Rough figures, taken from calculations and perturbed at random.

Note on wide sample 4 of the Si/amorphous Ti0.50Si0.50 junction with Si replaced by S at site 1 of the film (coordination shell of 2 Ti and 4 Si): segregation energy from the bulk with approximate HSE06 + spin-orbit coupling is about -3.44 eV.
The approximate DFT-r2SCAN prediction for the free energy of segregation to grain boundaries of oxygen in nickel at 700 K is about -1.27 eV.
Applied to As on B's site next to Si on B's site in cubic BAs (F-43m), approximate DFT-r2SCAN gives the transition level above valence band (+2/+1) as 0.88 eV.
The transition level above valence band (+1/0) obtained with approximate DFT-HSE06 for a complex of Sc substituting for Hf and a H interstitial in monoclinic HfO2 (P21/c, no. 14) is 0.40 eV.
The short answer is that the approximate r²SCAN (Ansatz, relaxing) segregation energy per defect for a (20-23) grain boundary in Ru with C in hole 2 and S for its tight atom is -1.16 eV.
For the interface of β-(AlxGa1−x)2O3 (x = 0.375) with β-Al1.25In0.25Ga0.5O3, strained to β-Al1.25In0.25Ga0.5O3 (001), the approximate dielectric-dependent hybrid + spin-orbit coupling electron barrier from the first layer into the second is about -0.20 eV.
Modelling F hopping between interstitial positions in monoclinic HfO2 (q=-1) with approximate DFT-r2SCAN, one finds that the upper bound on the migration barrier (in all three dimensions) is 2.12 eV.
The approximate r²SCAN with hybrid band edges data give the hole barrier for the InAs–Sm2O3 interface (remark: a learned potential made the glass; this method failed its lab check; 4f levels left out) as about 2.32 eV.
In the approximate DFT-r2SCAN description of the Si-on-Si0.75Ge0.25(001) heterojunction with Tl incorporated on an interfacial Ge or Si lattice site (1.66×10¹⁴ per cm²) (remark: the alloy is an ordered stand-in), the segregation energy (from the interior of Si) is -0.20 eV.
We report the approximate r²SCAN+rVV10 work of separation for AlP (111)A with a TeO2 (110) overlayer as 1.08 J/m².
Within the approximate r²SCAN+rVV10 with HSE06 band edges approximation, the electron barrier for a hexagonal La (0001) contact to MgSiAs2 (110) (remark: this method failed a lab check: a barrier's change between two metals on one substrate) takes the value about 1.17 eV.
Note on the WSe2 monolayer–Sc0.6Zr0.4O1.7 interface (remark: a learned potential made the glass; this method failed its lab check): hole barrier with approximate r²SCAN with hybrid band edges is 1.8 eV.
The approximate DFT-HSE06 value of the binding energy (positive if they attract) (Fermi level at mid-gap) for C on As's site next to Sn on In's site in CuAu-I ordered InGaAs2 (P-4m2, an ordered alloy) is 0.3 eV.
The predicted binding energy (positive if they attract) (Sc_Hf(-1) + W_Hf(+2) → Sc_Hf–W_Hf(+1)) for a complex of Sc substituting for Hf and W substituting for Hf in monoclinic ordered Hf0.5Zr0.5O2 (Pc, no. 7, an ordered alloy), using approximate DFT-HSE06, is about 0.34 eV.
Property: shift of the band offsets (Ge less Si); system: Ge on (001) Si with Pb substitution for either Ge or Si at the interface (1.69×10¹⁴ per cm²); approximate DFT-HSE06 value: about -0.04 eV.
